Machine-learning estimates, not calculations

- P63/mmc Sr(10-11) on P-3m1 La2O2Se(01-11): ML-predicted r2SCAN+rVV10 (remark: this method failed a lab check: work of separation) ideal work of separation (W<sub>sep</sub>) 0.96 J/m^2
- cubic Na(110) on monoclinic Nb<sub>2</sub>Se<sub>3</sub>(10-1): ML-predicted r2SCAN+rVV10 ideal work of separation (W<sub>sep</sub>) 1.16 J/m^2
- Sr(111) on HfSi2(101) (C49 structure): ML-predicted r2SCAN+rVV10 (remark: this method has passed no lab check, and failed one on pairs that react) separation work 1.83 J/m^2
- P3121 BeF2(10-11) on Fm-3m PbTe(110): ML-predicted r2SCAN+rVV10 ideal work of separation (W<sub>sep</sub>) 0.57 J/m^2
- rhombohedral B<sub>13</sub>C<sub>2</sub>(01-12) on cubic Cu<sub>3</sub>VSe<sub>4</sub>(110): ML-predicted r2SCAN+rVV10 (remark: this method failed a lab check: work of separation) ideal work of separation (W<sub>sep</sub>) 1.36 J/m^2
- hexagonal Ti<sub>3</sub>Al(10-10) on monoclinic TaSb<sub>2</sub>(20-1): ML-predicted r2SCAN+rVV10 ideal work of separation (W<sub>sep</sub>) 2.99 J/m^2
- cubic Ni<sub>3</sub>Si(100) on hexagonal Hf(10-10): ML-predicted r2SCAN+rVV10 ideal work of separation (W<sub>sep</sub>) 5.13 J/m^2
- Pd(111) in contact with LaScO<sub>3</sub>(010): ML-predicted r2SCAN+rVV10 (remark: this method failed a lab check: a work of adhesion's change between two substrates) separation work 1.44 J/m^2
- P63/mmc PdTe(10-10) on P4/mmm TiAlN2(001) [rock salt (100)]: ML-predicted r2SCAN+rVV10 ideal work of separation (W<sub>sep</sub>) 1.59 J/m^2
- tetragonal CsAuCl<sub>3</sub>(112) on cubic BaZrO<sub>3</sub>(110): ML-predicted r2SCAN+rVV10 ideal work of separation (W<sub>sep</sub>) 0.68 J/m^2
- orthorhombic SrSn(010) on tetragonal Mo<sub>3</sub>B<sub>2</sub>(100): ML-predicted r2SCAN+rVV10 ideal work of separation (W<sub>sep</sub>) 1.9 J/m^2
- cubic ThGe(100) on cubic Pd<sub>16</sub>S<sub>7</sub>(110): ML-predicted r2SCAN+rVV10 ideal work of separation (W<sub>sep</sub>) 2.88 J/m^2
- Pm-3m LiTl(100) on Fm-3m RbBr(100): ML-predicted r2SCAN+rVV10 (remark: this method failed a lab check: work of separation) ideal work of separation (W<sub>sep</sub>) 0.31 J/m^2
- Immm Ti3B4(001) on Im-3m Cr(110): ML-predicted r2SCAN+rVV10 ideal work of separation (W<sub>sep</sub>) 3.31 J/m^2
- Sr(111) in contact with MoC(10−11): ML-predicted r2SCAN+rVV10 (remark: this method has passed no lab check, and failed one on pairs that react) separation work 2.05 J/m^2
- cubic Ca(111) on tetragonal Ti<sub>5</sub>Si<sub>4</sub>(001): ML-predicted r2SCAN+rVV10 ideal work of separation (W<sub>sep</sub>) 2 J/m^2
- cubic Xe(111) on cubic HfO<sub>2</sub>(111): ML-predicted r2SCAN+rVV10 ideal work of separation (W<sub>sep</sub>) 0.19 J/m^2
- Pm-3m CsPbCl3(100) on Pmc21 AlInN2(100) [wurtzite (11-20)]: ML-predicted r2SCAN+rVV10 ideal work of separation (W<sub>sep</sub>) 1.26 J/m^2
- film of face-centered cubic Pt(100) on tetragonal K₂PtCl₄(100): ML-predicted r2SCAN+rVV10 (remark: this method failed a lab check: work of separation) ideal work of separation (W<sub>sep</sub>) 0.33 J/m^2
- Pm-3m ScPt(110) on I4/mmm Ca2ZnN2(110): ML-predicted r2SCAN+rVV10 (remark: this method failed a lab check: work of separation) ideal work of separation (W<sub>sep</sub>) 2.13 J/m^2
- hexagonal Ti(0001) on cubic TlCl(110): ML-predicted r2SCAN+rVV10 (remark: this method failed a lab check: work of separation) ideal work of separation (W<sub>sep</sub>) 1.65 J/m^2
- I-42m NiSi3P4(102) on R-3c Al2O3(01-12): ML-predicted r2SCAN+rVV10 ideal work of separation (W<sub>sep</sub>) 0.73 J/m^2
- rhombohedral Sb₂TeSe₂(0001)/orthorhombic Ag₂BaSnSe₄(010) junction: ML-predicted r2SCAN+rVV10 ideal work of separation (W<sub>sep</sub>) 0.24 J/m^2
- hexagonal MgB<sub>2</sub>(10-11) on cubic YPt<sub>3</sub>(100): ML-predicted r2SCAN+rVV10 ideal work of separation (W<sub>sep</sub>) 3.95 J/m^2